| Crystal | Symmetry | Functional | Remark | Highest-frequency Γ mode without LO–TO splitting [1/cm] |
|---|---|---|---|---|
| Ra2CoMoO6 | Fm-3m | ML-r2SCAN+U | without LO-TO splitting | 754 |